Task: estimate the ML-r²SCAN+rVV10 result for amorphous AlAsTe (atomic ratio Al:As:Te = 38:16:46) (remark: a learned potential made the glass).
Answer: density 4.6 g/cm³

Task: estimate the ML-DFT (r2SCAN) result for orthorhombic PrNdF₆ [Pmc2₁, orthorhombic] (T = 300 K).
Answer: isotopically pure lattice thermal conductivity 2.6 W/(m K)

Task: estimate the ML-r²SCAN+rVV10 result for Pm-3m TbZn(110) on Fm-3m Au(110), fit 4 (remark: this method failed a lab check).
Answer: work of separation 3.2 J/m²

Q: What does an ML model of a dielectric-dependent hybrid + spin-orbit coupling give for β-In₀.₅Al₀.₅GaO₃/β-Al₀.₅In₀.₂₅Ga₁.₂₅O₃ on a (010) β-In₀.₂₅Ga₁.₇₅O₃ substrate (remark: this method failed a lab check)?
A: The hole barrier from the first layer into the second is 0.1 eV.

Q: What does ML-DFT (r2SCAN) give for monoclinic Ra₇Ti₅Sb₁₅ [C2/m, monoclinic]?
A: The shear modulus is 22 GPa.

Q: What does ML-DFT (r2SCAN) give for a Pt₂Ga₃/ZnS(110) stack?
A: The interface energy is 1.0 J/m².

Q: What does ML-r²SCAN+rVV10 with HSE06 band edges give for TiN(001) on AlPO4(10−12) (berlinite structure)?
A: The electron barrier is 1.6 eV.

Task: estimate the ML-DFT (r2SCAN) result for orthorhombic MgEr₂SnO₅ [Pnma, orthorhombic] (temperature: 300).
Answer: mean lattice thermal conductivity with one isotope of each element at 300 K by the Boltzmann equation in r2SCAN 3.1 W/(m K)